Within ML-r²SCAN, from the Fermi surface, RuGa2Al6 (I4/mmm) is found to have a directionally averaged Drude plasma energy of 5.34 eV. Within ML-r2SCAN, Ga3PdBa3 (C2/m, no. 12) is found to have a free-carrier plasma frequency of 2.35 eV. NbIn (P4/mmm) was studied in ML-r2SCAN, where its free-carrier plasma frequency equals 5.12 eV. Within ML-r2SCAN, Cr2MoSi (Ama2, no. 40) is found to have a free-carrier plasma frequency of 3.88 eV. Within ML-r2SCAN, Sn3PtBa2 (Fmmm, no. 69) is found to have a free-carrier plasma frequency of 2.48 eV. Al3Zn8Ca3 (Immm, no. 71) was studied in ML-r2SCAN, where its free-carrier plasma frequency equals 4.63 eV. Mg3Ni2AuIn3 (P-62m) was studied in ML-r2SCAN, where its free-carrier plasma frequency equals 4.98 eV. Within ML-r2SCAN, Mn5Au4V (P-1, no. 2) is found to have a free-carrier plasma frequency of 3.75 eV. Within ML-r2SCAN, Sr2PtAu (P21/m) is found to have a free-carrier plasma frequency of 3.87 eV. Within ML-r2SCAN, Sn6Y2Li (P31m, no. 157) is found to have a free-carrier plasma frequency of 3.45 eV. Cu2Mn2ScYC (Cm, no. 8) was studied in ML-r2SCAN, where its free-carrier plasma frequency equals 2.11 eV. Ir7Ni14Hf2 (Pm-3m, no. 221) was studied in ML-r²SCAN, from the Fermi surface, where its directionally averaged Drude plasma energy equals 3.35 eV. Zn18GdBa2 (P4/mmm, no. 123) was studied in ML-r2SCAN, where its free-carrier plasma frequency equals 3.96 eV. Mo19Si5 (Pmmm, no. 47) was studied in ML-r2SCAN, where its free-carrier plasma frequency equals 4.27 eV. Within ML-r2SCAN, Au4La3Ba (Pm, no. 6) is found to have a free-carrier plasma frequency of 2.69 eV. IrRhMgSi (F-43m, no. 216) was studied in ML-r2SCAN, where its free-carrier plasma frequency equals 4.41 eV. Within ML-r²SCAN, from the Fermi surface, PtNiCo14 (Amm2, no. 38) is found to have a directionally averaged Drude plasma energy of 5.52 eV. Al4Au3Cu7 (C2/m, no. 12) was studied in ML-r2SCAN, where its free-carrier plasma frequency equals 6.59 eV. Ba2Mg6PdGa (R-3m) was studied in ML-r2SCAN, where its free-carrier plasma frequency equals 2.68 eV. Mg6ZnInGaSn4Pd24 (Pc) was studied in ML-r2SCAN, where its free-carrier plasma frequency equals 3.85 eV. Ge3Au (R-3m, no. 166) was studied in ML-r2SCAN, where its free-carrier plasma frequency equals 5.64 eV. Cu2CoSc3 (Cmmm, no. 65) was studied in ML-r2SCAN, where its free-carrier plasma frequency equals 4.21 eV. Within ML-r2SCAN, AgCu3Zr6Hf18N16 (P-3m1, no. 164) is found to have a free-carrier plasma frequency of 2.70 eV. Ir7Ni6Co7Fe42Zn (P-3, no. 147) was studied in ML-r2SCAN, where its free-carrier plasma frequency equals 3.72 eV. ZnNb8BeAsP (P4/mcc, no. 124) was studied in ML-r2SCAN, where its free-carrier plasma frequency equals 3.25 eV. Within ML-r2SCAN, NiY2Ge (P4/mmm, no. 123) is found to have a free-carrier plasma frequency of 3.90 eV. Within ML-r2SCAN, GaPtCa (P63/mmc, no. 194) is found to have a free-carrier plasma frequency of 5.95 eV. Mg4PtGe (P4/mmm) was studied in ML-r2SCAN, where its free-carrier plasma frequency equals 4.65 eV. Ga2Fe3Mn4 (P-1, no. 2) was studied in ML-r2SCAN, where its free-carrier plasma frequency equals 2.94 eV. InPd2Sr5 (I4/mcm, no. 140) was studied in ML-r2SCAN, where its free-carrier plasma frequency equals 2.02 eV. Within ML-r2SCAN, Mg8Y2Ba4Si6C3 (P1, no. 1) is found to have a free-carrier plasma frequency of 1.43 eV. Within ML-r2SCAN, CoHf2P (P21/m, no. 11) is found to have a free-carrier plasma frequency of 3.00 eV.